# Properties predicted by machine learning for real and hypothetical materials

Task: estimate the ML-r²SCAN result for Zr2CdAl (space group Cmmm).
Answer: shear modulus 47 GPa

Task: estimate the ML-r²SCAN result for Hf9Ni8Al18Ge (space group C2/m, no. 12).
Answer: shear modulus 98 GPa